# Learned estimates of DFT results for materials that may not exist (not calculations)

Calculations on In2Ca3P4(1 0 -1) surface (space group C2/c, No. 15) with ML-r2SCAN+rVV10 yield an ionization energy of 4.27 eV. With ML-DFT (r2SCAN), we obtain for a Va_Pt^0 center in Pt4Pd3VMg (space group C2/m, No. 12) (Pt-rich chemical potentials) a formation energy E_f of 1.62 eV. With ML-DFT (r2SCAN), we obtain for Cu6Cd3Na2Cs4Se12 (space group P-62m, No. 189) a bulk modulus K of 30.9 GPa. With ML-r2SCAN with hybrid band edges, we obtain for the GaP–a-La0.9Ta0.1O1.37N0.15 interface (remark: a learned potential made the glass; this method failed a lab check) an electron injection barrier of 1.16 eV. Calculations on (ZrO2)0.343(HfO2)0.297(Ta2O5)0.143(SiO2)0.217 glass with ML-r2SCAN with HSE06's shift (remark: a learned potential made the glass; this method failed a lab check) yield a predicted Eg (Tauc) of 5.04 eV. Calculations on Al2Pd7Dy(1 1 8) surface (space group I4/mmm, No. 139) with ML-DFT (r2SCAN) yield an electron work function of 4.32 eV. With ML-DFT (r2SCAN), we obtain for TiFe on H-terminated diamond(110) an interfacial energy of 1.78 J/m². With ML-DFT (r2SCAN), we obtain for TcW4(1 0 0) surface (space group I4/m, No. 87) an electron work function of 4.11 eV. Calculations on Ta4K2O11 (space group R-3c, No. 167) (at a temperature of 300 K) with ML-DFT (r2SCAN) yield a lattice contribution to thermal conductivity in the isotopically pure limit of 2.42 W m⁻¹ K⁻¹. Calculations on Sr3Na2Cl8(01-15) surface (space group R-3m, No. 166) with ML-DFT (r2SCAN) yield a specific surface energy of 0.21 J/m². Calculations on SmCuO3 (space group Pnma) (at 300 K) with ML-r2SCAN+U yield a lattice contribution to thermal conductivity in the isotopically pure limit of 9.5 W m⁻¹ K⁻¹. With ML-DFT (r2SCAN), we obtain for GaPdAgO4 (space group Imma, No. 74) an effective mass of electrons of 0.60 m_0.